1. trigonal SrAg$_2$MgV$_2$O$_8$ (No. 147), Mo incorporated on the vanadium sublattice: ML-r2SCAN with HSE06 band edges (remark: further charges may be stable) (+1/0) level relative to the valence band maximum 3.40 eV
2. monolayer SnO on an In (101) electrode: ML-r2SCAN+rVV10 with HSE06 band edges (remark: this method failed a lab check) Φ$_{Bn}$ 1.57 eV
3. Tc$_3$Rh in contact with SiO$_2$: ML-r2SCAN meta-GGA (remark: a learned potential made the glass) work of adhesion W$_{ad}$ for rigid separation 1.08 J/m^2
4. (21$\bar{3}$0)-oriented hexagonal LiBe$_2$AlP$_2$Se surface (No. 173): ML-r2SCAN+rVV10 surface energy per unit area 0.84 J/m^2
5. In$_x$Ga$_{1-x}$As (x = 0.1875)/Ge$_{1-x}$Sn$_x$ (x = 0.0625) heterojunction, pseudomorphic on GaAs(110): ML-HSE06 + spin-orbit coupling (remark: this method failed a lab check) conduction band lineup (Ge$_{0.9375}$Sn$_{0.0625}$ measured from In$_{0.1875}$Ga$_{0.8125}$As) 0.04 eV
6. (130)-oriented orthorhombic YHf$_2$Re$_6$ surface (No. 63): ML-r2SCAN meta-GGA surface energy per unit area 2.89 J/m^2
7. crystalline AuTiN$_2$ in contact with HfO$_2$, with 4.5 interfacial O atoms per nm²: ML-r2SCAN meta-GGA (remark: a learned potential made the glass) work of adhesion W$_{ad}$ for rigid separation 3.67 J/m^2
8. (001)-oriented tetragonal TiWAl surface (No. 129): ML-RPBE RPBE adsorption energy of OH -1.26 eV
9. AgCa3AuO5 (Cm), (010) surface: ML-r2SCAN meta-GGA IP 4.32 eV
10. triclinic Ag$_2$WO$_4$ (No. 2): ML-HSE06 hybrid DFT clamped-ion dielectric permittivity ε(∞) 4.59
11. rhombohedral La$_2$VAl$_3$ (No. 166): ML-r2SCAN meta-GGA plasma energy ħω_p 2.19 eV
12. rhombohedral ZnSn$_2$Ni$_9$ (No. 166): ML-r2SCAN meta-GGA shear modulus G 76 GPa
13. (100)-oriented triclinic LaIn$_3$Rh$_{20}$ surface (No. 2): ML-r2SCAN meta-GGA surface energy per unit area 1.86 J/m^2
14. LaTaO4 (P21/c), O vacancy: ML-HSE06 hybrid DFT (remark: further charges may be stable) (+1/0) level relative to the valence band maximum 4.38 eV
15. monoclinic Sn$_{12}$H$_8$Cl$_2$N$_2$O$_2$Os (No. 7): ML-r2SCAN+rVV10 conduction-band effective mass 0.75 m_0
16. Li4TiS4 (I-42m), Ir on Li's site: ML-r2SCAN+rVV10 with HSE06 band edges (remark: further charges may be stable) (+1/0) level relative to the valence band maximum 1.75 eV